Compound; Functional; Remark; Work of separation [J m-2]
Pd(001) on a SrHfO₃(001) substrate; ML-r2SCAN+rVV10; this method failed a lab check; 1.5